Estimated by a model fitted to DFT

| formula | method | remark | work of separation per unit area [J/m2] |
|---|---|---|---|
| LaSb(100)/BPO4(100) interface | ML-predicted r2SCAN+rVV10 | this method failed a lab check: work of separation | 0.4 |